compound, method, remark, formation energy [eV/atom]
glassy Hf0.58La0.3Si0.12OxNy (N/(N+O) = 0.14), ML-r2SCAN+rVV10, a learned potential made the glass, -3.4
glassy Si0.51Y0.34B0.15OxNy (N/(N+O) = 0.21), ML-r2SCAN+rVV10, a learned potential made the glass, -2.8
amorphous Ge46Sn40W14 oxide, ML-r2SCAN+rVV10, a learned potential made the glass, -1.8
glassy Hf0.51Ge0.29Si0.2O2, ML-r2SCAN+rVV10, a learned potential made the glass, -3.0
amorphous Fe54B24Ni15Si7, ML-r²SCAN, a learned potential made the glass, -0.1
amorphous Se55Hf34Mg11 oxide, ML-r2SCAN+rVV10, a learned potential made the glass, -2.2
amorphous C92Ni4Si4 at 2.710 g/cm³, ML-r2SCAN+rVV10, a learned potential made the glass, 0.6
glassy S64W36, ML-r2SCAN+rVV10, a learned potential made the glass, -0.6
glassy Fe24Se76, ML-r2SCAN+rVV10, a learned potential made the glass, -0.2
glassy La0.55Y0.45O1.5, ML-r2SCAN+rVV10, a learned potential made the glass, -3.7
amorphous Ga43La41H16 at 2.395 g/cm³, ML-r2SCAN+rVV10, a learned potential made the glass, -0.4
glassy Nb0.82Al0.1B0.08O2.32, ML-r2SCAN+rVV10, a learned potential made the glass, -2.8
glassy Si0.57Ta0.25Na0.11Ba0.07O1.89, ML-r2SCAN+rVV10, a learned potential made the glass, -3.0
glassy Hf0.52Ta0.24Pb0.15Si0.09O1.97, ML-r2SCAN+rVV10, a learned potential made the glass, -3.2
glassy As47Ga8Te45, ML-r2SCAN+rVV10, a learned potential made the glass, 0.0
glassy B20P16Si55W9, ML-r²SCAN, a learned potential made the glass, 0.2
glassy C0.47H0.27Si0.26 (1.573 g/cc), ML-r2SCAN+rVV10, a learned potential made the glass, 0.2
glassy Si0.78Ba0.15La0.07OxNy (N/(N+O) = 0.16), ML-r2SCAN+rVV10, a learned potential made the glass, -2.8
glassy Ge36Se51Te13, ML-r2SCAN+rVV10, a learned potential made the glass, -0.1
amorphous Si79C21 at 2.315 g/cm³, ML-r2SCAN+rVV10, a learned potential made the glass, 0.3
glassy Si0.57B0.26K0.17O1.615, ML-r2SCAN+rVV10, a learned potential made the glass, -2.8
glassy S42Sb39Se19, ML-r2SCAN+rVV10, a learned potential made the glass, -0.2
amorphous W66Al14B17Zr3, ML-r²SCAN, a learned potential made the glass, 0.2
glassy Si0.63Zr0.2Ge0.17O2, ML-r2SCAN+rVV10, a learned potential made the glass, -2.9